Estimates, from a fitted model

For each compound: ML-estimated average atomic volume [Å³]; ML-estimated heat of formation [eV/atom]; ML-estimated melting point [K]; ML-estimated bulk modulus [gigapascals]; ML-estimated Vickers hardness [GPa]
Nb₉Ga₂Ge₈ 16.43 -0.47 1901 172 8
RbScCl₃ [#194] 27.1 -2.26 939 20.6 1.4
Ce3Gd3VBr15 30.8 -2.07 1042 25.3 1.4
H₁₂P₂C₂₁O₂Cl₇ 13.55 -0.13 516 9.8 2.1
GdLuO₃ 13.86 -3.84 2576 155 7.8
Rb₄P₃Se₁₄ 31.0 -0.60 753 13.4 0.8
GaH₁₁In₄S₂N₂ 14.68 -0.24 550 18.5 1.7
P₄Ir 15.85 -0.64 1720 165 15
HgGeO₃ 12.46 -1.33 1075 126 4.8
Ba₂LiK₃O₆ 17.86 -1.88 1144 47.9 2.3
K₂MoH₆SeO₁₀ 12.79 -1.39 600 22.2 1.1
PrAl₄BrO₈ 13.33 -3.26 2016 115 9
Ca₃.₈₇La₀.₁₃Bi₃ 31.8 -0.96 1570 41.3 1.6
Li₂H₅C₆SClO₅ 11.30 -0.77 520 16.3 1.7
Na₂Se₂Ge 25.6 -0.87 865 24.4 1.3
Sr₂BaTeO₆ 15.46 -2.64 2227 107 5.4